- TiIr3/4H-SiC(0001) contact: ML-r2SCAN with HSE06 band edges (remark: this method failed a lab check) Schottky barrier to the conduction band 1.58 eV